crystal	symmetry	functional	ε2 at 633 nm
BaCaAuSi2	I-4m2	ML-DFT-r2SCAN	13
Mg3TaZr	P63mc, No. 186	ML-DFT-r2SCAN	22
Sc2FePt3Si4	P-4m2	ML-DFT-r2SCAN	18
Ti2PdIn8	P4/mmm, No. 123	ML-DFT-r2SCAN	26